Throughout this document, values are a machine-learned model's estimates of what the named functional would produce, not calculations or measurements. Some random noise has been added.

For reference, the estimated r2SCAN film-substrate work of separation (including relaxation, with the impurity remaining on the surface where it is more stable) for the Sn(100)/ZrN(001) (rock salt structure) stack with O at 11.5 atoms per nm² between the layers (remark: not checked against measurements) is 0.11 J/m².
For an overlayer of Ru(0001) on Si-ended La2SiO5(010) (X1 oxyorthosilicate structure) with O at a dose of 1.3e15 cm^-2 at the buried interface (remark: not checked against measurements), estimated r2SCAN gives the relaxed work of separation as 0.5 J/m².
Our estimated r2SCAN+rVV10 estimate of the interfacial work of separation for Mo-ended CuAl2-type Mo2B(001) coated with TiN(001), with 3.3 Al atoms per square nanometre at the boundary (remark: this method has passed no lab check, and failed one on pairs that react) is about 1.8 J/m2.
Method: estimated r2SCAN+rVV10; property: relaxed separation work (lower of the values for leaving the impurity on the film or on the substrate); structure: the Sn(100)/rock salt-type VC(001) interface with P at a dose of 7.8e14 cm^-2 (remark: this method has passed no lab check, and failed one on pairs that react); value: about 0.4 J/m2.
Based on estimated r2SCAN, the work of separation (relaxed, with the impurity staying on whichever surface gives the lower energy) for the interface between Zn(0001) and YF3(010) (β-YF3 structure) containing F at 7.2 atoms per nm² (remark: not checked against measurements) is estimated at 0.5 J/m².
The entry for ZrO2(111) (baddeleyite structure) coated with RuAl(110), with O at a coverage of 0.62 ML at the boundary (remark: not checked against measurements) records the estimated r2SCAN relaxed work of adhesion as about 1.2 J/m2.
Result for an interface holding 1.3e15 F atoms per square centimetre between Pd(111) and CrB-type VB(111) (remark: not checked against measurements), estimated r2SCAN level, interfacial work of separation (both surfaces relaxed, impurity retained by the one that binds it more strongly): 0.01 J/m2.
The estimated r2SCAN value of the interfacial work of separation for the Ag(111)/Zr-ended ZrB2(0001) (aluminium diboride structure) boundary decorated with 6.6 atoms/nm² of O (remark: not checked against measurements) is 1.2 J/m2.
Result for the Os(0001)/TaN(10-11) (ε-TaN structure) junction incorporating N at 12.6 atoms per nm² (remark: this method has passed no lab check, and failed one on pairs that react), estimated r2SCAN+rVV10 level, work of separation (relaxed separated slabs minus the joined interface, per unit area, with the impurity on its preferred side): 2.3 J/m2.
